Provenance: each value below was estimated by a machine-learned model emulating the named method, and none was calculated or measured. Some random noise has been added.

For the interstitial binding energy (relative to the existing neutral cluster and a distant neutral interstitial, positive if bound) for the complex formed when the Na_i defect joins a single B4V defect in germanium, the ML-estimated HSE06 value is 2.8 eV.
The ML-estimated r2SCAN value of the work of separation for the Rh(111)-on-OsO2(101) (rutile structure) interface carrying N at a dose of 1.3e15 cm^-2 (remark: not checked against measurements) is about 0.40 J/m2.
The predicted pair binding strength (energy by which the neutral pair lies below its separate neutral constituents) for the Ag_Hf substitutional defect and an interstitial B atom on neighbouring sites in HfZrO4, using ML-estimated HSE06, is about 6.3 eV.
For a film of Al(111) on V-ended VB2(0001) (aluminium diboride structure) with a sheet density of 1.1e15 F atoms per cm² at the interface (remark: not checked against measurements), the relaxed separation work at the ML-estimated r2SCAN level of theory is 0.28 J/m².
Method: ML-estimated HSE06; property: binding energy (cost of moving the two defects far apart, all species neutral); structure: an adsorbed Zr atom in the first coordination shell of a single Zr adatom in monolayer WS2; value: about 3.94 eV.
According to ML-estimated r2SCAN, the best-site segregation energy (interface minus semiconductor interior) for Si on the Ge sublattice at the Cr3Ge/Ge(111) interface (remark: an idealized interface) equals -0.72 eV.
The ML-estimated HSE06 binding energy (separated minus paired, all defects neutral) for the nearest-neighbour pair of an interstitial vanadium atom and the B interstitial in bulk hexagonal BN is about 3.3 eV.
The ML-estimated HSE06 result for the binding energy (separated minus paired, all defects neutral) of interstitial W and the Zr interstitial in adjacent positions in the silicon lattice is 1.3 eV.
The ML-estimated HSE06 data give the binding energy (cost of moving the two defects far apart, all species neutral) for one Re atom in place of a host Si atom and Ni at a site normally held by Si side by side in Si (Fd-3m) as 1.08 eV.
For a system consisting of a film of Zn(0001) on Al-ended Ti2AlC(0001) (211 MAX structure) with Mn at a coverage of 3/4 ML at the interface (remark: this method has passed no lab check, and failed one on pairs that react), the ML-estimated r2SCAN+rVV10 film-substrate work of separation (including relaxation, with the impurity remaining on the surface where it is more stable) is about 3.51 J/m2.
The ML-estimated r2SCAN number for the relaxed interfacial work of separation of the Au(001)/scheelite-type CaMoO4(001) interface after the addition of 2.8e14 atoms/cm² of H (remark: not checked against measurements) is about 0.1 J/m2.
Modelling NiAl(110) in contact with rock salt-type ZrC(001) across an interface containing Mn at 0.42 monolayer coverage (remark: this method has passed no lab check, and failed one on pairs that react) with ML-estimated r2SCAN+rVV10, one finds that the work of adhesion (energy per area to part the interface into relaxed surfaces, leaving the impurity where the energy is lower) is 3.3 J/m2.
Result for the dopant-decorated vacancy NZn2V in Ge (Fd-3m), ML-estimated HSE06 level, total association energy (energy released when the vacancy and all dopants come together, all species neutral): 3.4 eV.
